ML-r²SCAN predicts that the (001) surface of Ni3In2Sn (Pmma) has an E_vac − EF of 4.42 eV.